crystal	functional	remark	hole barrier from the first layer into the second [eV]
β-Bi2O3–β-(AlxGa1−x)2O3 (x = 0.25) heterointerface, coherently strained to (−201)-oriented β-Al1.25In0.25Ga0.5O3	an ML model of a dielectric-dependent hybrid+SOC	this method failed a lab check	1.30
β-Al0.25In0.5Ga1.25O3–β-(InxGa1−x)2O3 (x = 0.125) heterointerface, coherently strained to (001)-oriented β-Al1.5In0.5O3	an ML model of a dielectric-dependent hybrid+SOC	this method failed a lab check	0.17
β-In0.25Ga1.75O3/β-In0.5Ga1.5O3 on β-AlGaO3(010)	an ML model of a dielectric-dependent hybrid+SOC	this method failed a lab check	-0.08
β-AlInxGa1−xO3 (x = 0.5)–β-(AlxGa1−x)2O3 (x = 0.75) heterointerface, coherently strained to (010)-oriented β-Ga2O3	an ML model of a dielectric-dependent hybrid+SOC	this method failed a lab check	0.08
BaTiO3–LaScO3 heterointerface, coherently strained to (001)-oriented Ba0.5Ca0.5TiO3	an ML model of a dielectric-dependent hybrid+SOC	this method failed a lab check	0.19
SrHfO3–LaAlxSc1−xO3 (x = 0.25) heterointerface, coherently strained to (001)-oriented LaGa0.5Y0.5O3	an ML model of a dielectric-dependent hybrid+SOC	this method failed a lab check	-0.53
LaScO3–SrHfO3 heterointerface, coherently strained to (001)-oriented YInO3	an ML model of a dielectric-dependent hybrid+SOC	this method failed a lab check	0.52
β-Al0.25In0.5Ga1.25O3–β-Al0.75In0.5Ga0.75O3 heterointerface, coherently strained to (−201)-oriented β-In0.25Ga1.75O3	an ML model of a dielectric-dependent hybrid+SOC	this method failed a lab check	0.08
LaAlxSc1−xO3 (x = 0.75)–LaAlxIn1−xO3 (x = 0.75) heterointerface, coherently strained to (001)-oriented LSAT	an ML model of a dielectric-dependent hybrid+SOC	this method failed a lab check	0.07
KTaO3–BiAlO3 heterointerface, coherently strained to (001)-oriented BaTiO3	an ML model of a dielectric-dependent hybrid+SOC	this method failed a lab check	-0.63
β-(AlxGa1−x)2O3 (x = 0.375)–β-(AlxGa1−x)2O3 (x = 0.75) heterointerface, coherently strained to (−201)-oriented β-In0.25Ga1.75O3	an ML model of a dielectric-dependent hybrid+SOC	this method failed a lab check	0.25
AgNbO3–KTaO3 heterointerface, coherently strained to (001)-oriented Y0.5Bi0.5Al0.25Sc0.75O3	an ML model of a dielectric-dependent hybrid+SOC	this method failed a lab check	0.96
Ba0.5Pb0.5Ti0.75Ge0.25O3–LaAlO3 heterointerface, coherently strained to (001)-oriented AgSbO3	an ML model of a dielectric-dependent hybrid+SOC	this method failed a lab check	0.84
β-Al1.5In0.25Ga0.25O3–β-Al0.75In0.5Ga0.75O3 heterointerface, coherently strained to (010)-oriented β-Al0.25In0.25Ga1.5O3	an ML model of a dielectric-dependent hybrid+SOC	this method failed a lab check	-0.21
BaSnxGe1−xO3 (x = 0.5)–Ba0.5Sr0.5Zr0.75Sn0.25O3 heterointerface, coherently strained to (001)-oriented SrZr0.75Sn0.25O3	an ML model of a dielectric-dependent hybrid+SOC	this method failed a lab check	0.40
β-(AlxGa1−x)2O3 (x = 0.375)–β-AlInxGa1−xO3 (x = 0.5) heterointerface, coherently strained to (010)-oriented β-Al0.25Ga1.75O3	an ML model of a dielectric-dependent hybrid+SOC	this method failed a lab check	0.05
PbTiO3/KNbO3 on NaSbO3(001)	an ML model of a dielectric-dependent hybrid+SOC	this method failed a lab check	1.31
Sr0.5Pb0.5Ti0.75Ge0.25O3/La0.5Bi0.5Al0.25Sc0.75O3 on SrTiO3(001)	an ML model of a dielectric-dependent hybrid+SOC	this method failed a lab check	0.13
β-Al1.5In0.5O3/β-Ga2O3 on β-In0.25Ga1.75O3(001)	an ML model of a dielectric-dependent hybrid+SOC	this method failed a lab check	-0.32
SrHfO3–BiAlxY1−xO3 (x = 0.5) heterointerface, coherently strained to (001)-oriented SrTiO3	an ML model of a dielectric-dependent hybrid+SOC	this method failed a lab check	-0.95
CaxPb1−xHfO3 (x = 0.5)–PbTiO3 heterointerface, coherently strained to (001)-oriented PbSnO3	an ML model of a dielectric-dependent hybrid+SOC	this method failed a lab check	-0.10
PbZr0.75Ge0.25O3/BaSn0.5Ge0.5O3 on LaScO3(001)	an ML model of a dielectric-dependent hybrid+SOC	this method failed a lab check	0.93
PbHfO3–BaxSr1−xHfO3 (x = 0.5) heterointerface, coherently strained to (001)-oriented KTaO3	an ML model of a dielectric-dependent hybrid+SOC	this method failed a lab check	1.12
β-Ga2O3–β-(AlxGa1−x)2O3 (x = 0.75) heterointerface, coherently strained to (010)-oriented β-Ga2O3	an ML model of a dielectric-dependent hybrid+SOC	this method failed a lab check	0.13